Machine-learning estimates, not calculations

Ba3SnO(100) (Pm-3m)/Gd3NbO7(010) (Cmcm) by estimated r²SCAN+rVV10 (remark: this method failed a lab check: work of separation) => work of separation 1.63 J/m²
P-3m1 SrMg2Bi2(0001) on Pm-3m BaZrO3(110) by estimated r²SCAN+rVV10 => work of separation 1.02 J/m²
PtGe2(010) (Pnnm)/YAg(110) (Pm-3m) by estimated r²SCAN+rVV10 => work of separation 2.47 J/m²
C(0001) (P63/mmc)/SrZnO2(001) (Pnma) by estimated r²SCAN+rVV10 (remark: this method failed a lab check: work of separation) => work of separation 0.37 J/m²
SrO(100) (Fm-3m)/Bi2O2Te(101) (I4/mmm) by estimated r²SCAN+rVV10 => work of separation 0.79 J/m²
Rh(100) (Fm-3m)/TaMoN(001) (P4/nmm) by estimated r²SCAN+rVV10 => work of separation 3.16 J/m²
RbN3(001) (I4/mcm)/ZnF2(100) (P42/mnm) by estimated r²SCAN+rVV10 => work of separation 0.5 J/m²
Cmcm HfSi2(010) on Pm-3m ScPt3(100) by estimated r²SCAN+rVV10 => work of separation 4.55 J/m²
LuPd(110) (Pm-3m)/Ca(100) (Fm-3m) by estimated r²SCAN+rVV10 => work of separation 1.48 J/m²
LaCuO2(01-12) (R-3m)/PbClF(001) (P4/nmm) by estimated r²SCAN+rVV10 => work of separation 0.44 J/m²
YPt3(100) (Pm-3m)/Nb3Pt(100) (Pm-3n) by estimated r²SCAN+rVV10 => work of separation 5.31 J/m²
PrH2(111) (Fm-3m)/Pt(111) (Fm-3m) by estimated r²SCAN+rVV10 => work of separation 3.58 J/m²
Pbcn W2C(101) on P63/mmc Er(0001) by estimated r²SCAN+rVV10 => work of separation 4.28 J/m²
CoPt(100) (P4/mmm)/NbGa3(001) (I4/mmm) by estimated r²SCAN+rVV10 => work of separation 4.06 J/m²
Ge(110) (Fd-3m)/ZnSnF6(01-12) (R-3) by estimated r²SCAN+rVV10 => work of separation 0.59 J/m²
SmRh(110) (Pm-3m)/LiPd(10-10) (P-6m2) by estimated r²SCAN+rVV10 => work of separation 3.02 J/m²
P4/mbm V3B2(201) on P-4m2 AlGaAs2(001) [zincblende (100)] by estimated r²SCAN+rVV10 (remark: this method failed a lab check: work of separation) => work of separation 2.23 J/m²
PtSb(10-10) (P63/mmc)/SrCuAs(0001) (P63/mmc) by estimated r²SCAN+rVV10 (remark: this method failed a lab check: work of separation) => work of separation 1.09 J/m²
Fm-3m LiF(100) on I-42m Ag2ZnSnS4(001) by estimated r²SCAN+rVV10 => work of separation 0.31 J/m²
PrPt2(100) (Fd-3m)/Pt2Si(100) (I4/mmm) by estimated r²SCAN+rVV10 => work of separation 3.13 J/m²
TaNi3(100) (Pmmn)/Mo3Si(110) (Pm-3n) by estimated r²SCAN+rVV10 => work of separation 4.86 J/m²
R-3c Al2O3(01-12) on R-3 ZnPtF6(12-32) by estimated r²SCAN+rVV10 => work of separation 1.54 J/m²
HfSi2(001) (Cmcm)/Ni2Ge(100) (Pnma) by estimated r²SCAN+rVV10 => work of separation 3.23 J/m²
P63/mmc NiAs(10-10) on I4/mmm Mn2Au(001) by estimated r²SCAN+rVV10 => work of separation 2.7 J/m²